Hf₂O₅Zn (Cc), (001) face, from the bulk band edges by ML-HSE -> IP 7.68 eV
caesium cadmium triiodide (CsCdI₃) (P6₃/mmc), (11-20) face, from the bulk band edges by ML-HSE -> IP 6.29 eV
H₃O₃₈Rb₁₃Se₆Sn₆ (P-1), (001) face, from the bulk band edges by ML-r²SCAN -> IP 5.46 eV
HfO2 (P42/mnm), (211) surface, from the bulk band edges by ML-HSE -> IP 7.80 eV
SbGaSe3 (P21/m), (012) surface, from the bulk band edges by ML-r2SCAN+rVV10 -> IP 5.32 eV
Li4TiTcO6 (C2), (100) surface, from the bulk band edges by ML-HSE -> IP 5.00 eV
MnYF3 (P-1), (100) surface, from the bulk band edges by ML-r2SCAN+U+rVV10 -> IP 4.03 eV
vanadium trifluoride oxide (VOF₃) (Pca2₁), (100) face, from the bulk band edges by ML-r2SCAN+rVV10 -> IP 10.29 eV
Mg₂P₂Sr (I4/mmm), (110) face, from the bulk band edges by ML-HSE -> IP 4.26 eV
CaCrF₆ (R-3), (11-20) face, from the bulk band edges by ML-HSE -> IP 10.02 eV
FeGaO₅Sr₂ (Pnma), (001) face, from the bulk band edges by ML-HSE -> IP 6.13 eV
F₁₂Mo₂NiZn (C2/m), (131) face, from the bulk band edges by ML-r2SCAN+U -> IP 7.53 eV
Cs₅O₈TeV₂Y (P6₃/mmc), (0001) face, from the bulk band edges by ML-r²SCAN -> IP 3.45 eV
disodium selenite (Na₂SeO₃) (P2₁/c), (10-2) face, from the bulk band edges by ML-r²SCAN -> IP 5.59 eV
LaAl3N4 (P3121), (10-10) surface, from the bulk band edges by ML-r²SCAN -> IP 3.98 eV
Ga₄O₇Sr (P6₃/m), (10-11) face, from the bulk band edges by ML-HSE -> IP 7.54 eV
CsRb3LaTaO6 (Pmn21), (110) surface, from the bulk band edges by ML-r²SCAN -> IP 2.92 eV
Ba₂La₆MgO₁₂ (R-3c), (01-12) face, from the bulk band edges by ML-HSE -> IP 4.37 eV
BaGaInO₄ (I-4), (103) face, from the bulk band edges by ML-r²SCAN -> IP 6.40 eV
caesium hydride (CsH) (Fm-3m), (110) face, from the bulk band edges by ML-r2SCAN+rVV10 -> IP 3.37 eV
F₆Pb₂U (Cmcm), (010) face, from the bulk band edges by ML-HSE -> IP 5.47 eV
C₂CaNiO₆ (R-3), (01-12) face, from the bulk band edges by ML-r2SCAN+U -> IP 7.41 eV
AgNaRbS₂Se₂V (Fddd), (010) face, from the bulk band edges by ML-r2SCAN+rVV10 -> IP 5.37 eV
CsF₂₄Hf₄InSr₃ (P312), (0001) face, from the bulk band edges by ML-HSE -> IP 6.93 eV